These calculated values have been blurred a little, so none is exact

With approximate HSE06 hybrid DFT, we obtain for oxygen-site fluorine paired with hydrogen at an interstitial site in monoclinic HfO₂ (P2₁/c) a binding energy (positive if they attract) (between neutral defects) of 2.91 eV.